Predictions of a model fitted to DFT for real and hypothetical materials.

We ran ML-r²SCAN+rVV10 on the (20-1) surface of Tl2CaNpS4 [P2/m] (from the bulk band edges) and found that its ionization potential is 4.66 eV. We ran ML-r²SCAN+rVV10 on bilayer YAsS$_4$ (remark: this method failed a lab check) and found that its work of separation is 0.228 J/m². When glassy Ge–Si–Te–S (43 at.% Ge, 20 at.% Si, 32 at.% Te and 5 at.% S) is calculated with ML-r²SCAN+D3 (remark: a learned potential made the glass), the formation energy is 0.04 eV/atom. We ran ML-r²SCAN on amorphous Ni85Al10Ta5 oxide (remark: a learned potential made the glass) and found that its static dielectric constant is 12.5.